IrSn on top of α-Ga<sub>2</sub>O<sub>3</sub>(0001)
functional: ML-r2SCAN
interfacial energy σ: 1.27 J/m²

NbAu<sub>2</sub> on top of CdSe(000-1)
functional: ML-r2SCAN with HSE06 band edges
remark: this method failed a lab check
Φ<sub>Bn</sub>: 0.28 eV

Ba<sub>3</sub>Ca<sub>3</sub>Fe<sub>4</sub>O<sub>12</sub> (R-3c, rhombohedral)
functional: ML-r2SCAN
predicted E<sub>gap</sub>: 2.00 eV

KMgF3 (Pm-3m)
functional: ML-HSE06
predicted E<sub>gap</sub>: 9.74 eV